Tb3Cu3Sb4 (space group I-43d)
functional: ML-r²SCAN
maximum longitudinal piezoelectric modulus e: 0.8 C m⁻²

KIO₃ (space group Fdd2)
functional: ML-r²SCAN
maximum longitudinal piezoelectric modulus e: 1.0 C m⁻²

Sr₂Zn₂Hg₂TeSe₉ (space group I4̄2d)
functional: ML-r²SCAN
maximum longitudinal piezoelectric modulus e: 0.3 C m⁻²

Cs₃AcS₃ (space group P2₁3)
functional: ML-r2SCAN+rVV10 and r2SCAN
maximum longitudinal piezoelectric modulus e: 0.1 C m⁻²

AgTlSeS (space group Cc)
functional: ML-r2SCAN+rVV10 and r2SCAN
maximum longitudinal piezoelectric modulus e: 0.5 C m⁻²

NdAl3(YO3)4 (space group R32)
functional: ML-r²SCAN
maximum longitudinal piezoelectric modulus e: 0.7 C m⁻²

CdZnSn₂As₄ (space group I4̄)
functional: ML-r²SCAN
maximum longitudinal piezoelectric modulus e: 0.1 C m⁻²

Cu2InAlTe4 (space group I-42m)
functional: ML-r²SCAN
maximum longitudinal piezoelectric modulus e: 0.0 C m⁻²

Ca₂ZnSb₂ (space group Cmc2₁)
functional: ML-r2SCAN+rVV10 and r2SCAN
maximum longitudinal piezoelectric modulus e: 1.6 C m⁻²

CaZnSe₂ (space group P4̄m2)
functional: ML-r²SCAN
maximum longitudinal piezoelectric modulus e: 0.4 C m⁻²

MnScNbO₆ (space group P4₂nm)
functional: ML-r2SCAN+U and HSE06
maximum longitudinal piezoelectric modulus e: 0.5 C m⁻²

LaSr₂VN₄ (space group Pmn2₁)
functional: ML-r²SCAN
maximum longitudinal piezoelectric modulus e: 1.5 C m⁻²

Ca₄Be₂Ni₆Se₅O₂₂ (space group I4̄3m)
functional: ML-r²SCAN
maximum longitudinal piezoelectric modulus e: 0.2 C m⁻²

AgAlOS (space group Cc)
functional: ML-r2SCAN+rVV10 and r2SCAN
maximum longitudinal piezoelectric modulus e: 0.5 C m⁻²

SrCaCdAs₂ (space group Cmc2₁)
functional: ML-r2SCAN+rVV10 and r2SCAN
maximum longitudinal piezoelectric modulus e: 0.7 C m⁻²

MgCdSe2 (space group Pmn21)
functional: ML-r²SCAN
maximum longitudinal piezoelectric modulus e: 0.3 C m⁻²

MgZnS2 (space group P-4m2)
functional: ML-r²SCAN
maximum longitudinal piezoelectric modulus e: 0.3 C m⁻²

Tl3PbAl7O13 (space group R3c)
functional: ML-r²SCAN
maximum longitudinal piezoelectric modulus e: 0.6 C m⁻²

K3(SeO4)F (space group P-43m)
functional: ML-r²SCAN
maximum longitudinal piezoelectric modulus e: 0.3 C m⁻²

Sr₂ZnSb₂ (space group Cmc2₁)
functional: ML-r2SCAN+rVV10 and r2SCAN
maximum longitudinal piezoelectric modulus e: 1.2 C m⁻²

Li2NiSe2 (space group Cmc21)
functional: ML-r2SCAN+U
maximum longitudinal piezoelectric modulus e: 0.2 C m⁻²

AgAlCr₄Se₈ (space group F4̄3m)
functional: ML-r2SCAN and PBEsol+U
maximum longitudinal piezoelectric modulus e: 0.1 C m⁻²

La₃GdIn₂Te₃O₆ (space group I4mm)
functional: ML-r²SCAN
maximum longitudinal piezoelectric modulus e: 0.6 C m⁻²

MgIn2Te2Se2 (space group C2)
functional: ML-r2SCAN+rVV10 and r2SCAN
maximum longitudinal piezoelectric modulus e: 0.2 C m⁻²

S₂H₂CaO₄ (space group P4₃2₁2)
functional: ML-r2SCAN+rVV10 and r2SCAN
maximum longitudinal piezoelectric modulus e: 0.0 C m⁻²

BaDySi₄O₇ (space group P1)
functional: ML-r2SCAN+U and HSE06
maximum longitudinal piezoelectric modulus e: 0.7 C m⁻²

Ag₂HgSiOS₃ (space group Cm)
functional: ML-r²SCAN
maximum longitudinal piezoelectric modulus e: 0.7 C m⁻²

LaCo₂F₇ (space group P2₁)
functional: ML-r2SCAN+U and HSE06
maximum longitudinal piezoelectric modulus e: 0.4 C m⁻²

HgBeS₂ (space group Cm)
functional: ML-r²SCAN
maximum longitudinal piezoelectric modulus e: 0.5 C m⁻²

CsRbSn₂P₂ (space group R3m)
functional: ML-r²SCAN
maximum longitudinal piezoelectric modulus e: 0.1 C m⁻²

RbY₂Ho₆InS₁₄ (space group Cmc2₁)
functional: ML-r²SCAN
maximum longitudinal piezoelectric modulus e: 0.2 C m⁻²

FeZrV2O8 (space group Imm2)
functional: ML-r²SCAN
maximum longitudinal piezoelectric modulus e: 0.4 C m⁻²